## amorphous Ba41Al37Si22 oxynitride with 34% N
ML-r²SCAN results
remark: a learned potential made the glass
static dielectric constant: 12.5

## BaSr2Ga (I4/mmm)
ML-r²SCAN results
Drude plasma energy ħΩ_p: 2.43 eV

## Hf2Ga (I4/mcm)
ML-r²SCAN results
remark: without LO-TO splitting
top zone-centre optical mode: 231 1/cm

## Si3P3F3 (C2/c)
ML-GW (G₀W₀@r2SCAN) results
predicted band gap: 4.13 eV